# Estimates from a network trained on simulations for real and hypothetical materials

We ran ML-r²SCAN+U on rhombohedral FeGaY<sub>2</sub>O<sub>6</sub> in R-3 and found that its phonon free energy F<sub>ph</sub>(600 K) is -54 meV per atom.